Task: estimate the ML-r2SCAN result for the (112) surface of BaZnSe2 (space group P-4m2).
Answer: energy of adsorption of OH (r²SCAN meta-GGA) 0.49 eV

Task: estimate the ML-RPBE result for the (131) surface of V2NiPd6 (space group Fmmm).
Answer: N adsorption energy (RPBE) -0.69 eV

Q: What does ML-RPBE give for the (001) facet of lanthanum telluride (La₅Te₇) (space group No. 12)?
A: The *OH adsorption energy ΔE from RPBE is -1.53 eV.

Q: What does an ML model of the study of adsorption in HSE06+D4 (starting from r2SCAN's structures) give for the (001) facet of MgPt₄ intermetallic (space group No. 12)?
A: The ΔE_N* (HSE06+D4) is 0.81 eV.